Estimates from a network trained on simulations for possibly hypothetical materials:

At the ML-r²SCAN level, AgRhO3 (Fd-3m) shows an ω_p of 1.88 eV.

According to ML-r²SCAN, LaIrGeN (P4/nmm) has an ω_p of 3.44 eV.

According to ML-r²SCAN, MgFe2Pt3 (P4/mmm) has an ω_p of 5.89 eV.

At the ML-r²SCAN level, IrRh2Sb3Sc6 (Cmmm, no. 65) shows an ω_p of 2.84 eV.

According to ML-r²SCAN, GeIrO6Sr2 (P2_1/c, no. 14) has an ω_p of 1.19 eV.

At the ML-r²SCAN level, Au2HfPt7B3 (I-4m2) shows an ω_p of 3.86 eV.

According to ML-r²SCAN, AuGa3La2Zn4 (P-3m1, no. 164) has an ω_p of 4.21 eV.

According to ML-r2SCAN+U, FeLa2MnO6 (P4/mmm, no. 123) has an ω_p of 2.18 eV.